- Be3PS4F3 (#146): ML-r2SCAN electron mass (in the ab plane) 0.98 m_e
- ZrGeTe4 (010)/Sb2S3 (100) interface: ML-r2SCAN+rVV10 interface dipole -0.06 eV
- Sr4Au7 (#166): ML-r2SCAN interband ε2 (1 eV) 23.6
- SrMgMnF6 (#163): ML-r2SCAN mean phonon frequency 256 cm-1
- C14H8O3 (#15): ML-r2SCAN+rVV10 net moment 0.000 μB per atom
- Al3Rh (#223): ML-r2SCAN states at Fermi level 0.326 per eV per atom
- Pm-3m NiAl(110) on Imm2 Cu2SnTe3(101): ML-r2SCAN+rVV10 shortest distance across 2.41 Å
- Ba5Ca6 (#71): ML-r2SCAN absorption of a small sphere in water (700 to 1350 nm) 8.27 μm²/μm³
- IrP3 (#59): ML-r2SCAN unscreened plasma energy of free electrons 1.60 eV
- CdCl2 (0001)/cubic GaN (110) interface: ML-r2SCAN+rVV10 shortest distance across 2.99 Å
- Ba2La3Mg3Pd23 (#123): ML-r2SCAN least unscreened plasma energy over polarisations 2.52 eV
- YSbTe3PbS2 (#44), at 300 K: ML-r2SCAN+rVV10 median speed (heat carriers) 1.50 km/s